# Machine-learning estimates for real and hypothetical materials (not first-principles results)

With ML-HSE06, we obtain for interstitial N in BaHfN2 (space group P4/nmm) (remark: further charges may be stable) a charge-state transition level (0/-1) referenced to the VBM of 1.42 eV.
Calculations on Y incorporated on the Ga sublattice (Y_Ga) in AlGaSb₂ (space group I4̄2d) with ML-HSE06 (remark: further charges may be stable) yield a charge-state transition level (0/-1) referenced to the VBM of 1.44 eV.
Calculations on an Ag vacancy (V_Ag) in Ag₂SrGeSe₄ (space group I222) with ML-DD-RSH-CAM (remark: further charges may be stable) yield a charge-state transition level (0/-1) referenced to the VBM of 0.01 eV.
Calculations on a C vacancy (V_C) in GeC (space group P3m1) with ML-HSE06 (remark: further charges may be stable) yield a charge-state transition level (0/-1) referenced to the VBM of 2.11 eV.